Crystal; Space group; Theory; Shear modulus [GPa]
NbGa2Fe2P3O16; P4bm; ML-r2SCAN+U; 67
GaO(NO3); F-43m; ML-DFT (r2SCAN); 9.7
Rh2InGa; Fm-3m; ML-r2SCAN+rVV10; 61
HoRh2P2; P4/mmm; ML-DFT (r2SCAN); 81